Surrogate-model predictions for possibly hypothetical materials (not simulated directly)

ML-r2SCAN meta-GGA run on NiTi8Te18 in C2221 finished: bulk elastic modulus = 26 GPa
ML-r2SCAN+rVV10 run on GdAg3Br6 in C2 finished: bulk elastic modulus = 24 GPa